Predictions of a model fitted to DFT for possibly hypothetical materials (not simulated directly).

Q: What does ML-r2SCAN+rVV10 give for BaCu₆Ge₂S₈ (Pbcm, #57) (temperature: 300)?
A: The mean lattice thermal conductivity with one isotope of each element at 300 K by the Boltzmann equation in r2SCAN is 0.9 W/(m K).